Estimates for ideal, clean interfaces

Co₂FeAl(110) on ZnSiAs₂(101) was studied in ML-estimated r²SCAN+rVV10 (remark: this method failed a lab check: work of separation), where its separation work equals 1.78 J/m^2.
Within ML-estimated r²SCAN+rVV10, SrWO₄(101) on BiO₂(111) is found to have a separation work of 0.68 J/m^2.